Estimates from a network trained on simulations for real and hypothetical materials (not calculations)

[ML-r²SCAN+U and HSE06] BaCoF4 [Cc]: ε_∞ = 2.4
[ML-r²SCAN+U+rVV10 and HSE06] Bi2V3(PO4)6 [R3m]: ε_∞ = 3.7
[ML-HSE] C30H30N6O4 [P-1]: ε_∞ = 3.0
[ML-HSE] Na3Mg2SiAg2O11 [P-1]: ε_∞ = 3.9
[ML-r²SCAN] LiMnP2S6 [C2]: ε_∞ = 7.1
[ML-r²SCAN] Mg3BeS4 [I-42m]: r2SCAN electronic dielectric constant = 4.1
[ML-r²SCAN] AlInGaN3 [C2/m]: r2SCAN electronic dielectric constant = 5.5
[ML-HSE] Sr2BiLuO6 [R-3]: ε_∞ = 4.0
[ML-PBEsol+U] In2ZnIrO6 [P-1]: ε_∞ = 7.6
[ML-HSE] Pb5HfTi4O15 [Cmm2]: ε_∞ = 5.5
[ML-r²SCAN] DyWN3 [Pna21]: ε_∞ = 11
[ML-r²SCAN] WSi2N4 [R3m]: r2SCAN electronic dielectric constant = 6.3
[ML-r²SCAN] SnGeSiS6 [P1]: r2SCAN electronic dielectric constant = 5.4
[ML-r²SCAN] ZrTa7V7WO40 [P1]: r2SCAN electronic dielectric constant = 4.4
[ML-r²SCAN and r²SCAN+rVV10] GaBr2 [Pnna]: ε_∞ = 4.0
[ML-r²SCAN] Mg4VBi2PO12 [P-1]: ε_∞ = 3.8
[ML-HSE] BiAsS3 [P21/c]: ε_∞ = 9
[ML-r²SCAN] ZrGe2O6 [P-31m]: r2SCAN electronic dielectric constant = 4.3
[ML-PBE0] GaZrNbO6 [P-31c]: ε_∞ = 4.7
[ML-HSEsol] InGaSe3 [Cccm]: ε_∞ = 7.2
[ML-HSE] SnNbF6 [I4/mmm]: ε_∞ = 2.5
[ML-HSE] Ag2VO2(AsO4) [C2/m]: ε_∞ = 4.2
[ML-HSE06, on the structure from r²SCAN+U] CsTlCu2O2 [P-4]: ε_∞ = 4.3
[ML-r²SCAN] Li4La4PtPbO12 [C2]: ε_∞ = 4.7
[ML-r²SCAN] K2Tl7Bi7PbCl32 [C2/c]: r2SCAN electronic dielectric constant = 3.9
[ML-HSE] RaThZr2V2S12 [C2/m]: ε_∞ = 6.1
[ML-r²SCAN and r²SCAN+rVV10] B2AlSb3 [I-4m2]: ε_∞ = 13
[ML-r²SCAN] CaO2 [Imm2]: r2SCAN electronic dielectric constant = 3.1
[ML-HSE] Cu2InCrO4 [P-3m1]: ε_∞ = 4.9
[ML-r²SCAN] SiCuO2 [P63/mmc]: r2SCAN electronic dielectric constant = 4.7
[ML-HSE] CaGaAsO5 [C2/c]: ε_∞ = 3.4
[ML-r²SCAN] Sr16HfGe15O48 [Fm-3m]: r2SCAN electronic dielectric constant = 4.2